Estimates, from a fitted model

# ML-estimated thermal conductivity [W/(m K)]; ML-estimated bulk modulus [GPa]; ML-estimated Debye temperature Θ_D [K]
Ba₄NdB₃O₁₀ is 1.4 76 327
Ga₀.₀₅In₀.₉₅GeTe₃ is 0.69 32.6 166
Mg₀.₁Zn₀.₉Se is 5.3 63 271
CdSeO₄ is 3.8 63 308
Ce3Co3Bi4 is 1.7 73 212
Sm₂Hf₂O₇ is 2.0 175 459
BaS₃BiPbF is 0.71 38.2 199
NiBiSeS is 1.2 59 204
ZrCuP is 11 139 425
Na2PbO3 is 2.9 76 351
Ti0.4Ru0.6O2 is 10 236 584
Zn3Ag2Br8 is 0.53 17.1 132
K₀.₉₈Na₀.₀₂B₅.₆₇ is 42 127 838
Zn₂Cd₀.₂₅Hg₀.₇₅Te₃ is 1.2 46.1 187
CaZrO₆Se is 4.4 122 498
AgAs₂ is 4.0 65 215
Ga₀.₇₅In₀.₂₅P is 19 82 398
NaDySnO₄ is 3.1 122 430
TlAg₉Se₅ is 0.19 54 145
NiNbP (space group F4̄3m) is 7.5 212 455
Li₄ZrSi₂ is 2.7 48.9 453
La₃Rh₅O₁₂ is 4.4 167 410
Hf₂In₆O₁₃ is 4.1 183 417
InBi₀.₀₂Sb₀.₉₈ is 8 47.2 204